Estimates, from a fitted model

Columns: ML-estimated band gap energy [electron volts]; ML-estimated volume per atom [Å³]
P63/mmc B0.25Ga0.75As: 1.38 20.3
K2.97Cs0.03AsSe4: 2.10 31.5
K4Ba0.8V2Pb0.2S8: 1.84 27.4
CoC$_2$(IN)$_2$: 2.92 23.5
Ga1.75Cu0.25Se2.65: 1.88 23.9
EuHgGeS$_4$: 2.35 24.2
Pnma InSeBr: 2.47 30.1
Ge$_{1.8}$Sn$_{0.2}$Sb$_2$Te$_4$Se: 0.58 28.9
EuCdSe$_4$Sn: 1.93 28.6
Ag$_3$SBr$_{0.64}$I$_{0.36}$: 1.03 22.5
K$_3$YbGe$_2$O$_7$: 3.84 15.89
GdPb$_4$La$_3$S$_{10}$: 1.51 25.2
Ba$_7$Si$_4$Ag$_2$Se$_{16}$: 2.53 28.5
Sr$_3$Sc$_4$O$_9$: 5.44 13.66
LiCu5S3: 1.82 15.31
GaSnAsSe: 0.74 25.4
KH$_4$SeNO$_4$: 5.13 12.20
Cu$_{1.2}$Cs$_{0.4}$Zn$_{1.25}$Sn$_{0.98}$Se$_4$ (I$\bar{4}$, #82): 1.21 25.2
Sr0.8Ba0.2CaN2: 1.17 19.20
Cu2Zn0.58Cd0.42SnS4: 1.41 20.5
AgBiPbSe2.8S0.2: 0.39 26.2
ZnInPS: 2.12 22.8
LaCr$_{0.75}$Sc$_{0.25}$S$_3$: 1.07 20.3
MgC$_{0.97}$Re$_{0.03}$O$_3$: 4.22 9.35